Estimates from a network trained on simulations for real and hypothetical materials (not first-principles results)

formula, space group, system, theory, remark, result
amorphous Ti0.8Zr0.2O2 on GaSb, -, -, ML-r2SCAN with hybrid band edges, a learned potential made the glass; this method failed a lab check, electron barrier 0.86 eV
a-Ta0.6Al0.4O1.8P0.2 on top of GaN, -, -, ML-r2SCAN with hybrid band edges, a learned potential made the glass; this method failed a lab check, electron barrier 1.91 eV
Im-3m Cs(100) on Im-3m Ta(110), -, -, ML-r2SCAN+rVV10, this method failed a lab check, work of separation 0.94 J/m²
junction between InGaAs (In fraction 0.9375) and GaAsSb (Sb fraction 0.1875) on AlAs0.8125Sb0.1875(001), -, -, ML-HSE06 + spin-orbit coupling, this method failed a lab check, hole barrier from the first layer into the second 0.02 eV
Mg3V2O8, P21, (10-1) surface, ML-r2SCAN meta-GGA, -, ionization potential 7.50 eV
junction between InAs and AlGaSb (Al fraction 0.875) on InP(001), -, -, ML-HSE06 + spin-orbit coupling, this method failed a lab check, electron barrier from the first layer into the second 1.05 eV
Cs2K2HgSb2, R-3m, -, ML-r2SCAN+rVV10, -, hole mass 1.62 m_e
Ba12Mg2SiC3, I4/mmm, -, ML-r2SCAN meta-GGA, -, shear modulus 9.4 GPa
Te0.67Si0.18Al0.15O1.925 glass, -, -, ML-r2SCAN meta-GGA, a learned potential made the glass, static dielectric constant 14.0
Sc2TaFe2O8, Cmce, -, ML-HSE06 hybrid DFT, -, electronic permittivity 4.67
Zn3Co on a-Al2O3, -, -, ML-r2SCAN meta-GGA, a learned potential made the glass; this method failed a lab check, effective work function 3.76 eV
cubic AuZn (110) on top of cubic GaP (110), -, -, ML-r2SCAN+rVV10 with HSE06 band edges, this method failed a lab check, electron barrier 1.27 eV
K2SnAs2(130) slab, Ibam, -, ML-r2SCAN meta-GGA, -, surface energy 0.24 J/m²
junction between InGaAs (In fraction 0.875) and In0.4375Al0.1875Ga0.375As0.375P0.625 on In0.5Ga0.5As(001), -, -, ML-HSE06 + spin-orbit coupling, this method failed a lab check, hole barrier from the first layer into the second 0.35 eV
POF in bilayer form, -, -, ML-r2SCAN+rVV10, this method failed a lab check, work of separation 0.162 J/m²
V (110) in contact with KCl (001), -, -, ML-r2SCAN+rVV10, this method failed a lab check, work of separation 0.46 J/m²